Machine-learning estimates, not calculations

zinc-blende InP (F-43m), nearest-neighbour pair of Li at an interstitial site and a single Sc atom replacing In
functional: ML-HSE06
binding energy (positive if they attract) (Fermi level at mid-gap): 0.02 eV

3C-SiC, Au_Si-N_C complex
functional: surrogate HSE06
complex binding energy with E_F at the conduction band's bottom: 1.98 eV

polar orthorhombic HfO2, As_Hf-Sr_Hf pair
functional: ML-predicted HSE06
complex binding energy, As_Hf(-3) + Sr_Hf(-2) → As_Hf–Sr_Hf(-5): -0.47 eV

Hf0.5Zr0.5O2 in hafnia's polar orthorhombic form, with Hf and Zr in alternate (001) planes, Li at a site normally held by Hf and B substituting for Hf on neighbouring sites
functional: ML-predicted HSE06
remark: shallow levels aren't counted
transition level below conduction band (-1/-2): 4.11 eV

alpha-SnO (P4/nmm), interstitial C atom paired with one Ti atom in place of a host Sn atom at nearest-neighbour distance
functional: ML-HSE06
remark: shallow levels aren't counted
ε(+2/0) measured down from the conduction band edge: 0.16 eV

monoclinic ZrO2, single P atom replacing O immediately neighbouring the Li_i defect
functional: ML-predicted HSE06
remark: shallow levels aren't counted
ε(0/-2) above the valence band maximum: 5.19 eV

cubic GaAs, nearest-neighbor pair of interstitial beryllium and zirconium replacing a gallium atom
functional: ML-predicted HSE06
binding energy at E_F = the conduction band's bottom: 0.39 eV

2H-AlN, nearest-neighbour pair of the Fe-on-Al substitution and one Ga atom in place of a host Al atom
functional: ML-HSE06
pair binding energy for a Fermi level at the valence band's top: 0 eV